Estimates, from a fitted model

Parameter used for BaAuPO5 (P3121) — ML-estimated c-axis lattice constant: 6.73 Angstrom